Approximate values from a learned model for materials that may not exist

Compound & Space group & Method & Resistivity times mean free path along worst axis [×10⁻¹⁶ Ω m²] \\
\hline
LaHf5NiAs2Ir4 & P4/nmm & ML-r²SCAN & 77 \\